Estimates for ideal, clean interfaces

Task: estimate the ML-predicted r2SCAN+rVV10 result for cubic VN (100) grown on orthorhombic SrBi2Ta2O9 (100) (remark: this method failed a lab check: work of separation).
Answer: work of separation 1.28 J/m²

Task: estimate the ML-predicted r2SCAN+rVV10 result for Pnnm CaCl2(010) on P41212 SiO2(100).
Answer: work of separation 1.57 J/m²

Q: What does ML-predicted r2SCAN+rVV10 give for Au (111)/orthorhombic perovskite-structured LaGaO3 (100) (remark: this method failed a lab check: a work of adhesion's change between two substrates)?
A: The work of separation is 0.83 J/m².

Task: estimate the ML-predicted r2SCAN+rVV10 result for P63/mmc Mg(10-11) on P6422 TaSi2(10-11).
Answer: work of separation 2.02 J/m²

Task: estimate the ML-predicted r2SCAN+rVV10 result for Zn (0001)/Zr-terminated aluminium diboride-structured ZrB2 (0001) (remark: this method has passed no lab check, and failed one on pairs that react).
Answer: work of separation 3.2 J/m²

Task: estimate the ML-predicted r2SCAN+rVV10 result for hexagonal Ta2GaC (0001) grown on orthorhombic PtF4 (010) (remark: this method failed a lab check: work of separation).
Answer: work of separation 6.15 J/m²

Q: What does ML-predicted r2SCAN+rVV10 give for rhombohedral RbLuSe2 (0001) grown on orthorhombic BaAu2P4 (001)?
A: The work of separation is 0.43 J/m².

Q: What does ML-predicted r2SCAN+rVV10 give for TaN (10-10) (P-6m2) grown on cubic BP (100) (remark: this method failed a lab check: work of separation)?
A: The work of separation is 1.95 J/m².

Task: estimate the ML-predicted r2SCAN+rVV10 result for cubic RhSi (100) grown on hexagonal CrSi2 (10-10) (remark: this method failed a lab check: work of separation).
Answer: work of separation 3.1 J/m²

Task: estimate the ML-predicted r2SCAN+rVV10 result for cubic GaSb (110) grown on cubic GaP (110).
Answer: work of separation 0.81 J/m²

Q: What does ML-predicted r2SCAN+rVV10 give for inverse perovskite Ti3InN (111) grown on tetragonal BaNb7O9 (001)?
A: The work of separation is 2.17 J/m².

Task: estimate the ML-predicted r2SCAN+rVV10 result for body-centered tetragonal Pa (110) grown on hexagonal close-packed Lu (0001).
Answer: work of separation 3.04 J/m²

Q: What does ML-predicted r2SCAN+rVV10 give for tetragonal La2Pd2O5 (110) grown on tetragonal SnO2 (101)?
A: The work of separation is 1.86 J/m².

Task: estimate the ML-predicted r2SCAN+rVV10 result for hexagonal CdS (10-10) grown on B1 HoN (100).
Answer: work of separation 0.77 J/m²

Task: estimate the ML-predicted r2SCAN+rVV10 result for C2/c Ta6S(10-1) on Fd-3m Ca2Nb2O7(110) (remark: this method failed a lab check: work of separation).
Answer: work of separation 1.42 J/m²

Task: estimate the ML-predicted r2SCAN+rVV10 result for hexagonal LaGa2 (10-12) grown on tetragonal FeGa3 (001) (remark: this method failed a lab check: work of separation).
Answer: work of separation 2.37 J/m²

Q: What does ML-predicted r2SCAN+rVV10 give for rhombohedral TlBiS2 (01-12) grown on cubic GaAs (100)?
A: The work of separation is 0.84 J/m².

Task: estimate the ML-predicted r2SCAN+rVV10 result for α-Ti3AlC2 (0001) grown on C49 ZrSi2 (010).
Answer: work of separation 5.26 J/m²

Task: estimate the ML-predicted r2SCAN+rVV10 result for orthorhombic LaScO3 (100) grown on orthorhombic CaZrO3 (100).
Answer: work of separation 3.06 J/m²

Q: What does ML-predicted r2SCAN+rVV10 give for 3C-Ag (111) grown on cubic pyrochlore Ca2Nb2O7 (110) (remark: this method failed a lab check: work of separation)?
A: The work of separation is 0.49 J/m².

Q: What does ML-predicted r2SCAN+rVV10 give for hexagonal Sr (0001) grown on monoclinic MoO2 (100)?
A: The work of separation is 2.19 J/m².

Task: estimate the ML-predicted r2SCAN+rVV10 result for P6/mmm VB2(10-11) on Cmcm Pd3Te2(010).
Answer: work of separation 1.9 J/m²

Q: What does ML-predicted r2SCAN+rVV10 give for AgMg (110)/trigonal boria-structured B2O3 (01−11) (remark: this method failed a lab check: a work of adhesion's change between two substrates)?
A: The work of separation is 0.46 J/m².

Task: estimate the ML-predicted r2SCAN+rVV10 result for inverse perovskite Ti3InN (100) grown on fcc Cu (111).
Answer: work of separation 2.88 J/m²